{"formula": "HfCrN2", "sg": "F-43m", "xc": "ML-r2SCAN", "predicted electronic band gap [eV]": 0.00}